Neural-network predictions (not simulated directly).

We ran ML-r²SCAN+D4, from the Fermi surface on BiTe2 [P-3m1, #164] and found that its mean plasma frequency is 7.28 eV. When NaAlGe7P2 [R3m, #160] is calculated with ML-HSE06 hybrid DFT, the formation energy is -0.12 eV/atom. We ran ML-r2SCAN meta-GGA on Mn4InGeC2 [P-6m2] and found that its shear modulus is 83 GPa. When CsAl3Mn2Sn2Te8 [P222, #16] is calculated with ML-HSE06 hybrid DFT, the estimated band gap is 1.56 eV. When a (10-1)-oriented surface of In2MgVO6 [P21, #4] is calculated with an ML model of the study of adsorption in HSE06 (starting from r²SCAN's structures), the adsorption energy of CO by HSE06 is -0.52 eV. When a (100)-oriented surface of Hf4ZrN4 [I4/m, #87] is calculated with ML-DFT-LDA, the work function is 3.08 eV. We ran ML-HSE06 hybrid DFT on a Zn-on-Li substitution in octalithium plumbate [R-3, #148] (remark: further charges may be stable) and found that its transition level above valence band (0/-1) is 3.50 eV. We ran ML-r²SCAN, with HSE06's ε∞ on Mg2(SO4)S [P21/c, #14] and found that its static dielectric constant is 6.02. We ran ML-r2SCAN meta-GGA on amorphous Hf69N31 oxynitride with 42% N (remark: a learned potential made the glass) and found that its static dielectric constant is 23.7. When Sc5Pd4Au [P4/mmm, #123] is calculated with ML-HSE06 hybrid DFT, the estimated band gap is 0.00 eV. When a (010)-oriented surface of Ca3Lu2Ge5 [Cmcm, #63] is calculated with an ML model of the study of adsorption in HSE06+D4 (starting from r²SCAN's structures), the adsorption energy of F by HSE06+D4 is -2.19 eV. We ran ML-r2SCAN meta-GGA on AgB24Ru3 [P1] and found that its estimated band gap is 0.00 eV.